About these data: all values are estimated by a machine-learned model of the named method and are neither calculated nor measured. Some random noise has been added.

What does estimated DFT-HSE06 give for the binding energy E_b (energy cost of separating the pair) for neutral defects of a vacancy–Sb defect pair (V_{O}–Sb_{O}) in Cu2O (No. 224)? 0.9 eV.
Estimated pairing energy for neutral defects (energy cost of separating the pair) for the V_Zn-Zr_In associate in monoclinic InGaZnO4 (P2/m, long-range-ordered alloy) (estimated DFT-HSE06): about 2.9 eV.
Note that the estimated DFT-HSE06 binding energy for neutral defects (positive means attraction) for Sb on F's site next to interstitial Co in CaF2 (Fm-3m) is about 4.20 eV.
With exchange and correlation described by estimated DFT-HSE06, the pairing energy (neutral defects, positive = bound) for the (As_C–Zn_i) defect complex in 3C-SiC is 0.03 eV.
